# Predictions of a model fitted to DFT

a NbSi2(0001) [P6222]/Rb2PtC2(10-10) [P-3m1] stack was studied in ML-r²SCAN+rVV10, where its shortest nearest-neighbor distance across the interface equals 2.75 Å.
a MoP(10-11) [P-6m2]/BaCu2Se2(100) [Pnma] stack was studied in ML-r²SCAN+rVV10, where its shortest nearest-neighbor distance across the interface equals 2.31 Å.
a PdSe2(001) [Pbca]/CoAl2O4(110) [Fd-3m] stack, coincidence cell 2 was studied in ML-r²SCAN+rVV10, where its shortest nearest-neighbor distance across the interface equals 2.48 Å.
a CrN(100) [Fm-3m]/NiSb(10-10) [P63/mmc] stack, coincidence cell 4 was studied in ML-r²SCAN+rVV10, where its shortest nearest-neighbor distance across the interface equals 2.75 Å.
a Sc2Se3(001) [Fddd]/Pr(0001) [P63/mmc] stack was studied in ML-r²SCAN+rVV10, where its shortest nearest-neighbor distance across the interface equals 2.91 Å.
a Sb(0001) [R-3m]/V3B2(110) [P4/mbm] stack was studied in ML-r²SCAN+rVV10, where its shortest nearest-neighbor distance across the interface equals 2.45 Å.
Within ML-r²SCAN+rVV10, Fm-3m PbSe(100) on Fm-3m TiC(100) is found to have a shortest nearest-neighbor distance across the interface of 2.61 Å.
an Y2C(0001) [R-3m]/NiTiO3(0001) [R-3] stack was studied in ML-r²SCAN+rVV10, where its shortest nearest-neighbor distance across the interface equals 2.28 Å.